Q: What does ML-r²SCAN give for BaCr2SnS5 in P-1?
A: The r2SCAN high-frequency relative permittivity is 8.1.

Q: What does ML-r²SCAN+rVV10 give for YSe(100) covered by CuPN2(100), lattice match 2 (remark: this method failed a lab check)?
A: The ideal work of separation is 2.56 J/m².

Q: What does ML-r²SCAN with HSE06's shift give for Si0.49Hf0.35Ti0.16O2 glass (remark: a learned potential made the glass; this method failed a lab check)?
A: The estimated Tauc gap is 4.49 eV.

Q: What does ML-HSE06 give for Se0.5Sb0.4Si0.06Ge0.04 glass (remark: a learned potential made the glass)?
A: The estimated E_g (without band tails) is 1.73 eV.

Q: What does ML-HSE06 give for silicon lanthanum oxynitride glass (La/(Si+La) = 0.12, N/(N+O) = 0.38) (remark: a learned potential made the glass)?
A: The estimated E_g (with band tails) is 4.41 eV.

Task: estimate the ML model of a dielectric-dependent hybrid with spin–orbit coupling result for Ba0.5Pb0.5TiO3/NaTaO3 on BiAl0.75Sc0.25O3(001) (remark: this method failed a lab check).
Answer: band offset VBM(Ba0.5Pb0.5TiO3) − VBM(NaTaO3) 1.56 eV

Task: estimate the ML-r²SCAN result for Ca3Ga2 in P4/mbm, #127.
Answer: room-temperature resistivity 55 micro-ohm cm

Task: estimate the ML-r²SCAN result for Nb3O6Sc(21-30) surface in P6322, #182.
Answer: valence band maximum below the vacuum level 3.63 eV

Q: What does ML-r²SCAN give for SrCaAs2O7 in P-1?
A: The rigidity modulus is 32.0 GPa.

Q: What does ML-r²SCAN+rVV10 give for Au4NiS3 in P2, #3?
A: The isotopically pure average lattice thermal conductivity at 300 K (r2SCAN, BTE) is 2.59 W/(m·K).

Task: estimate the ML-r²SCAN+rVV10 result for Re(0001) on WSi2(001) (molybdenum disilicide structure) (remark: this method failed a lab check).
Answer: ideal work of separation 4.69 J/m²

Q: What does ML-r²SCAN+rVV10 give for VN(110) (rock salt type) with a Zn(0001) overlayer (remark: this method failed a lab check)?
A: The ideal work of separation is 2.01 J/m².